Machine-learning estimates, not calculations

| Crystal | Symmetry | System | Theory | Remark | Result |
|---|---|---|---|---|---|
| wurtzite AlN | - | O at a site normally held by N in the first coordination shell of the Nb-on-Al substitution | ML-predicted HSE06 | shallow levels aren't counted | position of the 0/-1 level above the VBM 4.58 eV |
| monoclinic HfO2 | - | Ca at a Hf site paired with P replacing an O atom | ML-estimated HSE06 | shallow levels aren't counted | position of the +3/+1 level above the VBM 2.4 eV |
| 4H-SiC | - | Mg substituting for C and a single Ti atom replacing Si on neighbouring sites | estimated HSE06 | shallow levels aren't counted | (+3/+2) level measured from the valence band maximum 0 eV |
| HfZrO4 | Pc | nearest-neighbour configuration of a single Fe atom replacing Hf and substitutional Al on the Zr site, an ordered alloy | ML-predicted HSE06 | shallow levels aren't counted | (-4/-5) level measured from the valence band maximum 5.48 eV |
| hexagonal La2O3 | - | Nb_La-O_La pair | ML-predicted HSE06 | shallow levels aren't counted | -2/-3 thermodynamic level (from VBM) 3.9 eV |
| diamond | - | Be_C substitution paired with Cl on the C site | surrogate HSE06 | shallow levels aren't counted | position of the 0/-1 level above the VBM 3.42 eV |
| alpha-Al2O3 | R-3c | F on O's site next to interstitial O | ML-predicted HSE06 | shallow levels aren't counted | +2/+1 charge-state transition energy above the VBM 0.74 eV |